Surrogate-model predictions

With ML-estimated HSE06, we obtain for the first-neighbour pair formed by a single B vacancy and substitutional Mg on the B site in h-BN a binding energy of the pair in charge state -1 of 3.23 eV.
With surrogate HSE06, we obtain for Si on Zr's site next to interstitial Cl in m-ZrO2 a binding energy (Fermi level at the conduction band's bottom) of 0.29 eV.
Calculations on a single Cl atom replacing As and Cu at an interstitial site on neighbouring sites in zinc-blende AlAs in F-43m with estimated HSE06 yield a binding energy for Cl_As(+2) + Cu_i(+1) → Cl_As–Cu_i(+3) of -0.61 eV.
Calculations on Y occupying one Zn site next to the C_Zn substitutional defect in zincite (ZnO) with surrogate HSE06 yield a binding energy in the neutral charge state of 0.81 eV.
With ML-predicted HSE06, we obtain for substitutional W on the Ga site and the Ni interstitial side by side in wurtzite GaN in P63mc a binding energy associated with W_Ga(0) + Ni_i(0) + e⁻ → W_Ga–Ni_i(-1) of 0.74 eV.
With ML-predicted HSE06, we obtain for a single Sc atom replacing In paired with Mg at a site normally held by In at nearest-neighbour distance in zinc-blende InP a pair binding energy at total charge -1 of -0.02 eV.
With ML-estimated HSE06, we obtain for the O interstitial as a nearest neighbour of the Bi-on-Ge substitution in diamond-cubic Ge in Fd-3m a neutral-state association energy of 0.01 eV.
Calculations on the 1NN complex of Cu occupying one Y site with one Ga atom in place of a host Y atom in bixbyite Y2O3 with surrogate HSE06 yield an energy lowering upon pairing, Cu_Y(0) + Ga_Y(0) → Cu_Y–Ga_Y(0) of 0.79 eV.
Calculations on the Sc_Si substitutional defect immediately neighbouring the P_Si substitutional defect in α-quartz SiO2 with surrogate HSE06 yield a stabilization energy of the pair in P_Si(+1) + Sc_Si(-1) → P_Si–Sc_Si(0) of 1.51 eV.
With estimated HSE06, we obtain for a nearest-neighbor pair of substitutional tungsten on the indium sublattice and substitutional cadmium on the indium sublattice in bixbyite In2O3 a binding energy of the complex formed via Cd_In(-1) + W_In(+3) → Cd_In–W_In(+2) of 1.37 eV.
With surrogate HSE06, we obtain for Be substituting for Si next to a vacancy on the O sublattice in HfSiO4 in I41/amd a binding energy (positive if they attract) (Fermi level at mid-gap) of 2.83 eV.
Calculations on a complex of Sr occupying one Zr site and C substituting for O at nearest-neighbour separation in zircon, ZrSiO4 with ML-HSE06 yield an association energy for C_O(+1) + Sr_Zr(-2) → C_O–Sr_Zr(-1) of 1.27 eV.
With estimated HSE06, we obtain for the B-on-Si substitution with the Fe-on-Si substitution as its nearest neighbour in silicon a binding energy when E_F lies at the valence band's top of 0.54 eV.
Calculations on a complex of the O interstitial and one Mg atom in place of a host Hf atom at nearest-neighbour separation in Hf0.5Zr0.5O2 in hafnia's polar orthorhombic form, with Hf and Zr in alternate (001) planes with estimated HSE06 yield a reaction energy gain for Mg_Hf(-1) + O_i(+2) → Mg_Hf–O_i(+1) of 1.67 eV.
Calculations on Al on Mg's site next to S on O's site in rock-salt MgO with ML-HSE06 yield a binding energy evaluated at mid-gap of 0.26 eV.
With surrogate HSE06, we obtain for C on O's site next to Cu on Si's site in sinoite (Si2N2O) a pair binding energy for a Fermi level at the conduction band's bottom of -2.7 eV.